At the ML-DFT (r2SCAN) level, Ni6Ge2As (P-62m) shows a colour CIELAB (L*) of 80.1.

At the ML-DFT (r2SCAN) level, Ba2YGa3CoIr2 (Cc) shows a colour CIELAB (L*) of 74.8.